Surrogate-model predictions

VTc(110) (Pm-3m) grown on PbBrF(001) (P4/nmm)
functional: ML-predicted r2SCAN+rVV10
remark: this method failed a lab check: work of separation
work per unit area to separate the interface into two free surfaces: 1 J m-2